According to ML-HSE06, N on B's site in Sr3BN3 (space group P4/mmm) (remark: further charges may be stable) has a transition level above valence band (0/-1) of 1.27 eV.
According to ML-r²SCAN+rVV10 with HSE06 band edges, a C dopant on a Sb site in ScSbSe$_{3}$ (space group P2$_{1}$/m) (remark: further charges may be stable) has a transition level above valence band (0/-1) of 0.00 eV.
At the ML-r²SCAN with HSE06 band edges level, an In dopant on a Mg site in Ca$_{2}$Mg$_{3}$H$_{2}$Si$_{2}$O$_{8}$ (space group P2$_{1}$/c) (remark: further charges may be stable) shows a transition level above valence band (0/-1) of 4.26 eV.
According to ML-HSE06, a Fe dopant on a Sc site in ScVO$_{4}$ (space group I4$_{1}$/a) (remark: further charges may be stable) has a transition level above valence band (0/-1) of 2.44 eV.
According to ML-r²SCAN with HSE06 band edges, P vacancy in Cu2CdP8 (space group P-1) (remark: further charges may be stable) has a transition level above valence band (0/-1) of 0.60 eV.
At the ML-HSE06 level, a Mg dopant on a Ga site in BaGaF$_{5}$ (space group P2$_{1}$2$_{1}$2$_{1}$) (remark: further charges may be stable) shows a transition level above valence band (0/-1) of 1.73 eV.
According to ML-r²SCAN with HSE06 band edges, a vacant O site in Pb$_{3}$ZrO$_{5}$ (space group P2$_{1}$) (remark: further charges may be stable) has a transition level above valence band (0/-1) of 3.01 eV.
At the ML-DD-RSH-CAM level, a Na dopant on a Ca site in Ca$_{2}$Al$_{2}$O$_{5}$ (space group Fmmm) (remark: further charges may be stable) shows a transition level above valence band (0/-1) of 1.76 eV.
According to ML-r²SCAN with HSE06 band edges, Li on Zn's site in La2ZnPtO6 (space group P21/c) (remark: further charges may be stable) has a transition level above valence band (0/-1) of 0.37 eV.
According to ML-HSE06, a C dopant on an O site in Cs$_{8}$BaTi$_{2}$O$_{9}$ (space group P$\bar{1}$) (remark: further charges may be stable) has a transition level above valence band (0/-1) of 2.88 eV.
According to ML-DD-RSH-CAM, antisite Te on the Zn sublattice in Zn$_{3}$CdTe$_{2}$S$_{2}$ (space group P$\bar{4}$) (remark: further charges may be stable) has a transition level above valence band (0/-1) of 1.76 eV.
According to ML-HSE06, a Zn dopant on a Ca site in Ca$_{3}$Ga$_{2}$As$_{4}$ (space group Pnnm) (remark: further charges may be stable) has a transition level above valence band (0/-1) of 0.84 eV.
According to ML-r²SCAN+rVV10 with HSE06 band edges, a vacant Zn site in Ag$_{2}$ZnSnTe$_{4}$ (space group I$\bar{4}$) (remark: further charges may be stable) has a transition level above valence band (0/-1) of 0.10 eV.
At the ML-r²SCAN with HSE06 band edges level, a Pt dopant on a Ge site in LiHo$_{3}$Ge$_{2}$O$_{8}$F$_{2}$ (space group C2/c) (remark: further charges may be stable; 4f levels left out) shows a transition level above valence band (0/-1) of 4.10 eV.
According to ML-HSE06, antisite Be on the S sublattice in MgBeS$_{2}$ (space group P$\bar{4}$m2) (remark: further charges may be stable) has a transition level above valence band (0/-1) of 3.61 eV.
According to ML-HSE06, an Al dopant on a Hf site in HfOS (space group P2$_{1}$3) (remark: further charges may be stable) has a transition level above valence band (0/-1) of 0.57 eV.
At the ML-r²SCAN with HSE06 band edges level, a vacant Se site in Y$_{2}$ZnSe$_{4}$ (space group Pnma) (remark: further charges may be stable) shows a transition level above valence band (0/-1) of 2.65 eV.
At the ML-HSE06 level, a C dopant on an O site in NaUAg$_{3}$O$_{5}$ (space group P$\bar{1}$) (remark: further charges may be stable) shows a transition level above valence band (0/-1) of 1.72 eV.
At the ML-HSE06 level, antisite Cu on the Y sublattice in Cu$_{2}$YGaO$_{4}$ (space group P$\bar{3}$m1) (remark: further charges may be stable) shows a transition level above valence band (0/-1) of 0.62 eV.
At the ML-HSE06 level, N on Se's site in CuP2Se (space group Pbca) (remark: further charges may be stable) shows a transition level above valence band (0/-1) of 0.46 eV.
At the ML-r²SCAN+rVV10 with HSE06 band edges level, antisite Li on the Hg sublattice in LiHg$_{2}$BSe$_{4}$ (space group I$\bar{4}$2m) (remark: further charges may be stable) shows a transition level above valence band (0/-1) of 0.08 eV.
According to ML-DD-RSH-CAM, a vacant Se site in AlSe (space group P6$_{3}$/mmc) (remark: further charges may be stable) has a transition level above valence band (0/-1) of 1.76 eV.
According to ML-r²SCAN with HSE06 band edges, a vacant Sr site in Ca$_{2}$Sr$_{2}$GeSi (space group P4mm) (remark: further charges may be stable) has a transition level above valence band (0/-1) of 0.02 eV.
At the ML-r²SCAN with HSE06 band edges level, a Cu dopant on a Be site in ZnBe$_{3}$Te$_{4}$ (space group P$\bar{4}$3m) (remark: further charges may be stable) shows a transition level above valence band (0/-1) of 0.41 eV.